Throughout this document, values are a machine-learned model's estimates of what the named functional would produce, not calculations or measurements. Some random noise has been added.

Result for a vacancy of C next to Pt on Si's site in 3C-SiC (F-43m), ML-HSE level, binding energy of the complex (energy cost of separating the pair) for neutral pair from neutral constituents: 5.22 eV.
For the S interstitial located at the Si(111)/Rh2Si (Co2Si type) boundary (remark: an idealized interface), the ML-r²SCAN interface segregation energy (referenced to the dopant inside the semiconductor, negative if the best interface site attracts it) is -1.3 eV.
The ML-HSE binding energy for neutral defects (positive means attraction) for a P_Cd-Alᵢ pair in CdTe is 2.9 eV.
For the N interstitial in the interfacial region of C49-TiSi2/Ge(111) (remark: an idealized interface), the dopant segregation energy (best interface site relative to the semiconductor interior, negative if the interface is preferred) expected from ML-r²SCAN is -3.21 eV.
The relaxed work of separation (impurity left on the energetically preferred surface) for the Pt(001)/WO3(001) junction incorporating S at 10.2 atoms per nm² (remark: this method failed a lab check: a work of adhesion's change between two substrates), according to ML-r2SCAN+rVV10, is 0.6 J m⁻².
For a sulfur–vacancy defect pair (S_i–v_Zn) in cubic ZnSe, the ML-HSE binding energy (neutral defects, energy released on pairing) is 1.93 eV.
The interface segregation energy (referenced to the dopant inside the semiconductor, negative if the best interface site attracts it) that ML-r²SCAN assigns to the Sc3Si5/Si(100) interface with substitutional Te on the Si site (remark: an idealized interface) is -2.7 eV.
Applied to baddeleyite-structured HfO2(001) coated with Pt(111), with F at 0.67 monolayer coverage at the boundary (remark: not checked against measurements), ML-r²SCAN gives the work of separation (relaxed, with the impurity staying on whichever surface gives the lower energy) as 1.9 J m⁻².
For interstitial N next to interstitial Ru in diamond cubic Si (Fd-3m), the pair binding energy for neutral pair from neutral constituents (> 0 is attractive) expected from ML-HSE is 1.7 eV.
Modelling Sn-site Mg neighboring O-site H in rutile SnO$_{2}$ with ML-HSE, one finds that the pair binding energy (neutral defects, energy released on pairing) is 1.51 eV.
For a system consisting of Pd(111) on Al-ended LiAlO2(101) with 0.38 ML of B where the two meet (remark: not checked against measurements), the ML-r²SCAN relaxed separation energy per unit area is 0.9 J m⁻².
For a hydrogen–niobium defect pair (H_O–Nbᵢ) in A-lanthana, the ML-HSE complex binding energy (neutral defects, positive if bound) is about 2.12 eV.
Based on ML-r²SCAN, the segregation energy (negative when the best interface site is more stable than a site inside the semiconductor) for an extra Ta atom between lattice sites at the buried interface of NiGe-covered Si(110) (remark: an idealized interface) is estimated at -2.0 eV.
The binding energy for neutral pair from neutral constituents (energy cost of separating the pair) that ML-HSE assigns to the (Clᵢ–Sb_As) defect complex in zinc blende gallium(III) arsenide (F4̄3m) is 0.21 eV.
Next is one Co atom in an interstitial position added to the vacancy-centred In4V cluster in diamond-cubic Ge (Fd-3m), where ML-HSE puts the sequential binding energy (energy with which the preformed neutral cluster holds one further neutral interstitial) at about 1.3 eV.
